Estimated by a model fitted to DFT

| Formula | Functional | Remark | Work of separation W_sep [J/m^2] |
|---|---|---|---|
| AuSn(10-11) [P6_3/mmc]/AuSn4(110) [Ccce] | ML-r2SCAN+rVV10 | - | 1.21 |
| Fd-3m LaRh2(111) on Fm-3m Li2Te(110) | ML-r2SCAN+rVV10 | this method failed a lab check: work of separation | 0.96 |